Calculated results with some random noise added

Formula & Symmetry & Case & Functional & Remark & Result \\
\hline
α-Al2O3 & - & H_i-H_i complex & approximate HSE06 & - & pair binding energy for a Fermi level at mid-gap 0.33 eV \\
CaF2 & Fm-3m & empty Ca lattice site adjacent to a single F interstitial & approximate HSE06 & the host may rearrange around v_Ca(0) & association energy for v_Ca(0) + F_i(0) → v_Ca–F_i(0) 0.84 eV \\
polar orthorhombic HfO2 & - & complex of a single Si atom replacing Hf and F substituting for O at nearest-neighbour separation & approximate HSE06 & some electrons of F_O–Si_Hf(-2) may be the host's own & binding energy for F_O(0) + Si_Hf(-2) → F_O–Si_Hf(-2) 1.05 eV \\
wurtzite GaN & P63mc & complex of an In_Ga substitution and Sc at a Ga site & approximate HSE06 & - & binding energy of the complex formed via In_Ga(0) + Sc_Ga(0) → In_Ga–Sc_Ga(0) 0.12 eV \\
InGaZnO4 & P2/m & gallium vacancy beside tin on the gallium site, an ordered alloy & approximate HSE06 & the host may rearrange around v_Ga(0); v_Ga can rearrange into a lower defect & neutral binding energy 1.81 eV \\
β-Ga2O3 & - & single Ga vacancy paired with a single Ca atom replacing Ga at nearest-neighbour distance & approximate HSE06 & Ca_Ga–v_Ga can rearrange into a lower defect; the host may rearrange around v_Ga(-2); v_Ga can rearrange into a lower defect & binding energy for E_F pinned at mid-gap 0.76 eV \\
4H-SiC & P63mc & Be occupying one Si site directly beside As occupying one Si site & approximate HSE06 & - & transition level above valence band (0/-1) 0.53 eV \\
silicon & - & He on interstitial sites in the 0 charge state & approximate HSE06 & - & energy barrier for diffusion (excluding formation) (in all three dimensions) 0.19 eV \\
rutile SnO2 & - & N on the O sublattice paired with a single N atom replacing O at nearest-neighbour distance & approximate HSE06 & - & association energy for N_O(-1) + N_O(-1) → N_O–N_O(-2) -0.05 eV \\